compound & space group & theory & c-axis refractive index at 589 nm \\
\hline
monoclinic ZnMnO(PO4) & C2/c & ML-r²SCAN+U shifted to the HSE06 gap & 2.0 \\
Ca3CrN4 & Pmn21 & ML-r²SCAN shifted to the HSE06 gap & 2.6 \\
C7H16I2O & P21212 & ML-r²SCAN+rVV10 shifted to the HSE06 gap & 1.8 \\
trigonal Zr2N2O & P-3m1 & ML-r²SCAN shifted to the HSE06 gap & 2.7 \\
Na2CdOS & P3m1 & ML-r²SCAN+rVV10 shifted to the HSE06 gap & 2.1 \\
tetragonal Ba2CuO2(CO3) & I4/m & ML-r²SCAN shifted to the HSE06 gap & 1.9 \\
Rb10Zn3As2Cl22 & Pnma & ML-r²SCAN+rVV10 shifted to the HSE06 gap & 1.8 \\
LiTaPdO4 & Imma & ML-r²SCAN+U shifted to the HSE06 gap & 2.2 \\
rhombohedral LiH3F4 & R-3c & ML-r²SCAN shifted to the HSE06 gap & 1.3 \\
rhombohedral KLaO2 & R-3m & ML-r²SCAN shifted to the HSE06 gap & 1.8 \\
Cs2TlI5 & Pnma & ML-r²SCAN+rVV10 shifted to the HSE06 gap & 2.6 \\
TiSnSe3 & Pnma & ML-r²SCAN+rVV10 shifted to the HSE06 gap & 3.7 \\
Li2Ag2TiO4 & I-42m & ML-r²SCAN shifted to the HSE06 gap & 2.1 \\
Ag2MgO4 & R-3 & ML-r²SCAN shifted to the HSE06 gap & 3.0 \\
RbAg3O2 & Ibam & ML-r²SCAN shifted to the HSE06 gap & 2.4 \\
trigonal Pb2SrI6 & P-31m & ML-r²SCAN+U+rVV10 shifted to the HSE06 gap & 2.3 \\
tetragonal CrGeNbO6 & P4_2nm & ML-r²SCAN+U shifted to the HSE06 gap & 2.3 \\
orthorhombic Rb7Ag5O2 & Immm & ML-r²SCAN shifted to the HSE06 gap & 2.4 \\
trigonal Ba3ZrAlFeO8 & P-3m1 & ML-r²SCAN shifted to the HSE06 gap & 2.1 \\
orthorhombic Ba2BiAlTe5 & Cmc2_1 & ML-r²SCAN+rVV10 shifted to the HSE06 gap & 3.6 \\
orthorhombic HgBe5I12 & I222 & ML-r²SCAN+rVV10 shifted to the HSE06 gap & 2.1 \\
orthorhombic Ba2Ca2Re2PdO12 & F222 & ML-r²SCAN+U shifted to the HSE06 gap & 2.1 \\
trigonal SrCa7MgBe7O16 & P-3m1 & ML-r²SCAN shifted to the HSE06 gap & 1.8 \\
orthorhombic K3Sr2Mn2TeO10 & Pca2_1 & ML-r²SCAN+U shifted to the HSE06 gap & 1.9 \\